{"formula": "KTa0.25Nb0.75O3/SrZr0.75Hf0.25O3 on SrTiO3(001)", "xc": "an ML model of a dielectric-dependent hybrid + SOC", "remark": "this method failed a lab check", "barrier height for holes going from KTa0.25Nb0.75O3 to SrZr0.75Hf0.25O3 [eV]": 0.3}
{"formula": "Fm-3m CsF(100) on P-421m BaS3(101)", "xc": "ML-r2SCAN+rVV10 with HSE06 band edges", "barrier height for holes going from CsF to BaS3 [eV]": -2.9}
{"formula": "aluminum zirconium oxynitride glass (Al0.57Zr0.43O0.77N0.63)", "xc": "ML-r2SCAN", "remark": "a learned potential made the glass", "static relative permittivity εr": 18}
{"formula": "Se0.41Sb0.37Si0.22 glass", "xc": "ML-r2SCAN+D3", "remark": "a learned potential made the glass", "per-atom formation energy [eV/atom]": -0.1}
{"formula": "Pm-3m SrMnO3(111) on C2/c ZnSiO3(100)", "xc": "ML-r2SCAN+rVV10", "remark": "this method failed a lab check", "work of separation [J m⁻²]": 2.0}
{"formula": "Gd2W2O9", "sg": "Cmcm, #63", "xc": "ML-r2SCAN", "remark": "without LO-TO splitting", "highest phonon wavenumber at q = 0 (without LO–TO splitting) [cm^-1]": 928}
{"formula": "In(101)/BN(0001) (layered boron nitride type) stack", "xc": "ML-r2SCAN+rVV10 with HSE06 band edges", "Schottky barrier Φn [eV]": 2.7}
{"formula": "face-centered cubic rhodium", "case": "dilute Sn solute", "xc": "ML-r2SCAN", "enthalpy of solution from the pure element [eV]": -0.7}
{"formula": "BiCu6O8Br", "sg": "Fm-3m", "case": "Cu and Bi on each other's sites, charge: 0", "xc": "ML-r2SCAN", "E_f (close antisite pair) [eV]": 2.3}
{"formula": "La2Ga5Sn", "sg": "Fmmm, #69", "xc": "ML-r2SCAN", "ωp [eV]": 3.7}
{"formula": "MnNb10Ni4Mo8", "sg": "C2/m, #12", "xc": "ML-r2SCAN", "ωp [eV]": 2.9}
{"formula": "monolayer phosphorene on Ir(111)", "xc": "ML-r2SCAN+rVV10 with HSE06 band edges", "remark": "this method failed a lab check", "Schottky barrier Φn [eV]": 0.4}
{"formula": "La", "sg": "P63/mmc", "case": "dilute Ni solute", "xc": "ML-r2SCAN", "enthalpy of solution from the pure element [eV]": 0.3}
{"formula": "ordered Bi2Te2.5Se0.5", "sg": "I4/m, #87", "case": "Se and Bi on each other's sites, charge: 0", "xc": "ML-r2SCAN", "E_f (close antisite pair) [eV]": 2.1}
{"formula": "Na3Zn5Ge3Te7Se4", "sg": "Aea2, #41", "case": "T = 300 K", "xc": "ML-r2SCAN+rVV10", "phonon thermal conductivity of the isotopically pure crystal [W/m-K]": 0.7}
{"formula": "V3GaN", "sg": "Cmcm, #63", "xc": "ML-r2SCAN", "ωp [eV]": 2.6}